This document contains no calculations or measurements, only machine-learned estimates of what each named method would give. Some random noise has been added.

For As at a site normally held by Si directly beside the Sc interstitial in silicon, we find the ML-estimated HSE06 pair binding energy (neutral charge states, negative if unbound) to be 0.6 eV.
For one Au atom in place of a host Si atom as a nearest neighbour of Ru substituting for Ge in SiGe (remark: all defects neutral), the defect-defect binding energy expected from ML-estimated HSE06 is 0.4 eV.
Applied to a single Zr atom replacing Ge in the first coordination shell of one W atom in an interstitial position in SiGe, ordered as zinc blende (the real alloy is random), ML-estimated HSE06 gives the pair stabilization energy (energy saved by combining two neutral defects into a neutral complex) as about 1.2 eV.
Note on the nearest-neighbour pair of one Li atom in place of a host Ge atom and the Pd interstitial in SiGe, ordered as zinc blende (the real alloy is random): defect binding energy (pair and separate parts all uncharged, positive means bound) with ML-estimated HSE06 is about 3.4 eV.
